# Neural-network predictions for possibly hypothetical materials

When monoclinic SnGe7Si16S48 (C2) is calculated with ML-r2SCAN, without spin-orbit coupling, over all directions, the mean electron effective mass is 1.56 m_e. When Ti3Zn5Ag2O12 (R-3m) is calculated with ML-r2SCAN+U, the mean electron effective mass is 0.84 m_e. When triclinic C20H18F2O6 (P-1) is calculated with ML-r2SCAN+rVV10, the mean electron effective mass is 6.6 m_e. When tetragonal K4AgCl6 (P4/mnc) is calculated with ML-r2SCAN+rVV10, the mean electron effective mass is 2.9 m_e. When C16H12N2S (R3m) is calculated with ML-r2SCAN+rVV10, the mean electron effective mass is 5.2 m_e. When triclinic Mn2CrTi2O8 (P1) is calculated with ML-r2SCAN+U, the mean electron effective mass is 5.9 m_e. When CsLiCo3RhCl6F6 (P-1) is calculated with ML-r2SCAN+U, the mean electron effective mass is 20.7 m_e. We ran ML-r2SCAN+U on orthorhombic Ba8Ca4Cr7FeO24 (Pnma) and found that its mean electron effective mass is 12.3 m_e. We ran ML-r2SCAN on tetragonal RbLi3Pu4Te4O4 (P4/nmm) and found that its mean electron effective mass is 10.0 m_e. We ran ML-r2SCAN on pyrite-type palladium difluoride and found that its mean electron effective mass is 3.1 m_e. We ran ML-r2SCAN+rVV10 on monoclinic C6H8AgN3O2 (P21) and found that its mean electron effective mass is 3.5 m_e. We ran ML-r2SCAN on tetragonal RbAg4F5 (I4/m) and found that its mean electron effective mass is 0.52 m_e. We ran ML-r2SCAN on tetragonal Ba2TlGa2OF13 (I4cm) and found that its mean electron effective mass is 5.9 m_e. When trigonal Ti4Sb2S5O14 (P3221) is calculated with ML-HSE06 with spin-orbit coupling where it matters, over all directions, the mean electron effective mass is 2.24 m_e. When triclinic C12H25AsO5 (P1) is calculated with ML-r2SCAN+rVV10, the mean electron effective mass is 4.1 m_e. We ran ML-r2SCAN+U+rVV10 on Cs2GdBr5Cl (C2) and found that its mean electron effective mass is 11.3 m_e. When rhombohedral In2SbSe2 (R-3c) is calculated with ML-r2SCAN+rVV10, the mean electron effective mass is 0.149 m_e. When orthorhombic dirhodium trisulfide (Rh2S3) (Pbcn) is calculated with ML-r2SCAN, the mean electron effective mass is 1.18 m_e. When monoclinic Pr2SnSi2S8 (Cc) is calculated with ML-r2SCAN, the mean electron effective mass is 2.11 m_e. When cubic Cu2Si3Te4 (F-43m) is calculated with ML-r2SCAN+rVV10, the mean electron effective mass is 0.40 m_e. When Rb2Na2HfTe4 (C222) is calculated with ML-r2SCAN+rVV10, the mean electron effective mass is 1.00 m_e. When monoclinic CdYSe2Cl (C2/m) is calculated with ML-r2SCAN+rVV10, without spin-orbit coupling, over all directions, the mean electron effective mass is 0.52 m_e. We ran ML-r2SCAN on rhombohedral CuInCe4S8 (R3m) and found that its mean electron effective mass is 2.11 m_e. We ran ML-r2SCAN, without spin-orbit coupling, over all directions on trigonal NiSiN2 (P3m1) and found that its mean electron effective mass is 1.40 m_e. When tetragonal Ra2Ca2Sb2O (I4/mmm) is calculated with ML-r2SCAN+rVV10, the mean electron effective mass is 0.212 m_e. We ran ML-r2SCAN on Cs2NaYSiF10 (P4bm) and found that its mean electron effective mass is 0.56 m_e. We ran ML-r2SCAN on CaLaMnN4 (P21/m) and found that its mean electron effective mass is 1.76 m_e. When cubic Ca12Bi4PN3 (Im-3m) is calculated with ML-r2SCAN+rVV10, the mean electron effective mass is 0.239 m_e. When Fr2Cu2TiSe4 (P42/mcm) is calculated with ML-r2SCAN+rVV10, the mean electron effective mass is 1.08 m_e. When monoclinic CsLiPbSe2 (C2/m) is calculated with ML-r2SCAN+rVV10, the mean electron effective mass is 0.43 m_e. When tetragonal Cu2GaBS4 (I-4) is calculated with ML-r2SCAN, the mean electron effective mass is 0.50 m_e. We ran ML-r2SCAN+rVV10 on triclinic C17H12Cl2O (P-1) and found that its mean electron effective mass is 6.3 m_e.